formula	space group	case	method	remark	result
cubic Ni$_3$Si(100)/monoclinic HfO$_2$(10$\bar{1}$) stack, lattice match 2	-	-	ML-r2SCAN+rVV10 with HSE06 band edges	this method failed a lab check	n-type SBH 2.22 eV
melt-quenched amorphous Sn$_{13}$Se$_{56}$S$_{31}$	-	-	ML-r2SCAN+rVV10	a learned potential made the glass	E 12.8 GPa
GaSiTe	R-3m	temperature: 300	ML-r2SCAN	-	r2SCAN-BTE orientationally averaged lattice thermal conductivity at room temperature in the isotopically pure limit 23.6 W m-1 K-1
La$_5$Mg$_4$In$_2$Ni$_2$Ir$_4$	P4mm	-	ML-r2SCAN	-	estimated VBM–CBM gap 0.00 eV
Pnma GeSe(001) on Pnma BaCu2Se2(100)	-	-	ML-r2SCAN+rVV10	this method failed a lab check	work of separation W$_{sep}$ 0.80 J m-2
diamond(110) contacted by ZrIr$_3$	-	-	ML-r2SCAN with HSE06 band edges	this method failed a lab check	n-type SBH 4.29 eV
CaPdZn2	Cmcm	-	ML-r2SCAN	-	estimated VBM–CBM gap 0.00 eV
melt-quenched amorphous Sb$_{29}$Si$_{13}$Te$_{58}$	-	-	ML-r2SCAN+D3	a learned potential made the glass	estimated electronic gap not counting tail states 1.14 eV
ZnSc$_2$MoO$_6$ (zinc scandium molybdenum oxide)	P2$_1$3	-	ML-r2SCAN+U and HSE06	-	high-frequency dielectric constant 4.68
SbAs	P$\bar{6}$m2	-	ML-HSE06	-	estimated VBM–CBM gap 0.00 eV
intermetallic Sr$_3$Rh$_2$Pt$_2$Zr$_4$	P$\bar{3}$m1	-	ML-HSE06	-	estimated VBM–CBM gap 0.00 eV
rhombohedral PdCoO$_2$(01$\bar{1}$5)/tetragonal Ba$_4$As$_2$O(001) stack	-	-	ML-r2SCAN+rVV10 with HSE06 band edges	this method failed a lab check	n-type SBH 0.69 eV